# Predictions of a model fitted to DFT for possibly hypothetical materials

compound & space group & theory & estimated band gap [eV] \\
\hline
SnZn15S16 & I-43m & ML-HSE & 1.78 \\
Y2CaF8 & C2/m & ML-evGW0 & 11.26 \\
SrLa2O4 & Pnma & ML-PBE0 & 5.52 \\
Y2ZnO4 & Cc & ML-HSE & 4.47 \\
Ti4FeAl2O & P4/mmm & ML-HSE & 0.00 \\
BGa2N3 & Imm2 & ML-HSE & 3.68 \\
CrYTl2O6 & C2/m & ML-HSE & 1.54 \\
Zn2Cu4Hf3 & C2/m & ML-HSE & 0.00 \\
YCrOSe2 & C2/m & ML-HSE & 0.30 \\
HfBaAs2 & R-3m & ML-HSE & 0.00 \\
BaLaIrH6Te & P2/m & ML-DD-r2SCANH with spin-orbit coupling & 2.74 \\
Hf2As2O12S & P21 & ML-HSE & 6.67 \\